Machine-learning estimates, not calculations

InGaZnO4 in P2/m, Zn-on-Ga substitution and the Co_i defect side by side, an ordered alloy
functional: ML-estimated HSE06
remark: shallow levels aren't counted
transition level for +1/0 relative to the VBM: 2.44 eV

wurtzite GaN, nearest-neighbor pair of a K_i interstitial and interstitial carbon
functional: ML-HSE06
remark: shallow levels aren't counted
transition level above valence band (+1/0): 2.43 eV

4H-SiC, C replacing a Si atom paired with Re in place of one Si atom
functional: ML-HSE06
remark: shallow levels aren't counted
transition level for +2/+1 relative to the VBM: 0.86 eV

c-BN, complex formed by N-site S and a vanadium interstitial defect
functional: ML-estimated HSE06
remark: shallow levels aren't counted
(+/0) CTL above the VBM: 4.13 eV

bulk 2H-WS2, nearest-neighbour configuration of the Fe_W substitutional defect and Ge substituting for W
functional: ML-HSE06
remark: shallow levels aren't counted
E(-1/-2) − E_VBM: 0.77 eV

zinc-blende BAs, nearest-neighbor pair of the B vacancy and substitutional Ga on the B sublattice
functional: ML-estimated HSE06
remark: shallow levels aren't counted
E(0/-1) − E_VBM: 0.65 eV

HfSiO4 in I41/amd, K_Si substitution paired with Mo at a Hf site
functional: ML-estimated HSE06
remark: shallow levels aren't counted
ε(+2/+1) above the valence band maximum: 0.87 eV

bixbyite In2O3 in Ia-3, nearest-neighbor pair of a Fe atom at an interstitial site and P substituting for O
functional: ML-HSE06
remark: shallow levels aren't counted
+5/+3 level relative to the VBM: 1.1 eV